# Values estimated by a neural network for possibly hypothetical materials (not simulated directly)

Calculations on Al6 B3 Hf3 In1 O21 (space group P-1, no. 2) (at 300 K) with ML-r2SCAN yield an isotopically pure lattice thermal conductivity of 8.1 W/(m K).
With ML-r2SCAN, we obtain for ZnGeAsSe (space group Pca21) (temperature: 300) a mean lattice thermal conductivity with one isotope of each element at 300 K by the Boltzmann equation in r2SCAN of 7.2 W/(m K).
With ML-r²SCAN+rVV10, we obtain for In5P3Te3 (space group Pmm2) (at 300 K) an isotopically pure lattice thermal conductivity of 3.7 W/(m K).
With ML-r²SCAN+rVV10, we obtain for Tl3YAc2S6 (space group C2/m) (at 300 K) an isotopically pure lattice thermal conductivity of 1.05 W/(m K).
With ML-r2SCAN, we obtain for F5 Na1 Ni1 (space group P2₁2₁2₁, no. 19) (temperature: 300) a mean lattice thermal conductivity with one isotope of each element at 300 K by the Boltzmann equation in r2SCAN of 1.13 W/(m K).
Calculations on As3 Cs1 S8 (space group P2₁/m, no. 11) (at 300 K) with ML-r2SCAN yield an isotopically pure lattice thermal conductivity of 0.46 W/(m K).
With ML-r2SCAN, we obtain for NaAcS2 (space group I41/amd) (at 300 K) an isotopically pure lattice thermal conductivity of 2.16 W/(m K).
Calculations on Fr1 P7 (space group Pbcm, no. 57) (at 300 K) with ML-r²SCAN+rVV10 yield an isotopically pure lattice thermal conductivity of 1.02 W/(m K).
Calculations on NaBa3SrSiS4 (space group I-4) with ML-r2SCAN yield a mean lattice thermal conductivity with one isotope of each element at 300 K by the Boltzmann equation in r2SCAN of 1.84 W/(m K).
With ML-r2SCAN, we obtain for Be4 O7 Te1 (space group P6₃mc, no. 186) a mean lattice thermal conductivity with one isotope of each element at 300 K by the Boltzmann equation in r2SCAN of 64 W/(m K).
With ML-r2SCAN, we obtain for C2 In6 N26 Si13 (space group P2₁/m, no. 11) a mean lattice thermal conductivity with one isotope of each element at 300 K by the Boltzmann equation in r2SCAN of 7.7 W/(m K).
With ML-r²SCAN+rVV10, we obtain for In1 Li3 P2 (space group P-62c, no. 190) (at 300 K) an isotopically pure lattice thermal conductivity of 2.34 W/(m K).
Calculations on O7 Sb2 Sr2 (space group P-1, no. 2) with ML-r2SCAN yield a mean lattice thermal conductivity with one isotope of each element at 300 K by the Boltzmann equation in r2SCAN of 1.91 W/(m K).
Calculations on Cu2 Ge1 S4 Sr1 (space group Pmn2₁, no. 31) with ML-r²SCAN+rVV10 yield a mean lattice thermal conductivity with one isotope of each element at 300 K by the Boltzmann equation in r2SCAN of 1.46 W/(m K).
Calculations on Ho1 Ir2 O12 Pr1 Sc2 (space group P-31c, no. 163) (at 300 K) with ML-r²SCAN+U yield an isotopically pure lattice thermal conductivity of 3.6 W/(m K).
With ML-r2SCAN, we obtain for B1 Ca1 Ga1 O4 (space group P1, no. 1) a mean lattice thermal conductivity with one isotope of each element at 300 K by the Boltzmann equation in r2SCAN of 2.73 W/(m K).